Learned estimates of DFT results for known or invented materials (not simulated directly):

When As(01-12)/GeSe monolayer is calculated with ML-r²SCAN+rVV10 with HSE06 band edges (remark: this method failed a lab check), the barrier height Φ_Bn is 1.17 eV.

When orthorhombic NiCoGeO4 [No. 63] is calculated with ML-HSE06, the estimated energy gap is 3.23 eV.